Machine-learning estimates, not calculations

Zr3Si(100)/Sr2ZnN2(001) stack by ML-r²SCAN+rVV10 (remark: this method failed a lab check: work of separation) -> work of separation per unit area 2.44 J m-2
RuAl(111)/K(111) stack by ML-r²SCAN+rVV10 -> work of separation per unit area 1.48 J m-2